# Estimates from a network trained on simulations for known or invented materials

We ran ML-r2SCAN with HSE06 band edges on a Hg vacancy in orthorhombic Cd2HgSe3 (Fdd2) (remark: further charges may be stable) and found that its (0/+1) thermodynamic transition level above the valence band edge is 0.22 eV.

When crystalline Ti3Ta on amorphous Al2O3 with 2 O/nm² between them is calculated with ML-r2SCAN meta-GGA (remark: a learned potential made the glass; this method failed a lab check), the effective workfunction Φ_eff is 3.77 eV.

When CaNiCo2O6 (Pnma) is calculated with ML-HSE06 hybrid DFT (remark: without LO-TO splitting), the highest phonon wavenumber at q = 0 (without LO–TO splitting) is 704 cm⁻¹.

When amorphous Zn-In-O (cation ratio Zn:In = 71:29) is calculated with ML-r2SCAN meta-GGA (remark: a learned potential made the glass), the static relative permittivity is 13.6.

We ran ML-HSE06 hybrid DFT on tetragonal MgKAs (P4/nmm) and found that its electronic part of the relative permittivity (εel) is 5.91.

When Bi3BBr4O16 (C2221) is calculated with ML-r2SCAN+rVV10, the shear modulus G is 25.6 GPa.

We ran ML-r2SCAN meta-GGA on tetragonal erbium tantalate (ErTaO4) (I41/a) (remark: without LO-TO splitting) and found that its highest phonon wavenumber at q = 0 (without LO–TO splitting) is 812 cm⁻¹.

When amorphous TaSiAlTiOx (Ta:Si:Al:Ti = 41:28:17:14) is calculated with ML-r2SCAN meta-GGA (remark: a learned potential made the glass), the predicted bandgap with tail states is 3.33 eV.

When triclinic ordered Ba0.75Sr2.25GeTe3Pb (P-1) is calculated with ML-r2SCAN+rVV10, the predicted band gap is 0.83 eV.

We ran ML-r2SCAN meta-GGA on orthorhombic BeCa2AsSb (Cmc21) and found that its static relative permittivity is 15.8.

When hexagonal Nd3NaGeS7 (P63) is calculated with ML-r2SCAN and HSE06, the electronic part of the relative permittivity (εel) is 6.14.

When cubic Ni2Ge3O8 (P4332) is calculated with ML-r2SCAN meta-GGA, the static relative permittivity is 9.1.

We ran ML-r2SCAN+rVV10 on Ca2NiIrSi2 (P-4m2) and found that its plasma frequency is 3.61 eV.

We ran ML-r2SCAN+rVV10 with HSE06 band edges on the lanthanum aluminate (10−10)/titanium nitride (001) interface and found that its ΦBn is 0.88 eV.

We ran ML-r2SCAN+rVV10 on the (100) surface of ClO2F (P212121) (from the bulk band edges) and found that its ionization potential (IP) is 8.45 eV.

When the Al2SiO5(001)/indium(101) interface is calculated with ML-r2SCAN+rVV10 with HSE06 band edges, the ΦBn is 3.14 eV.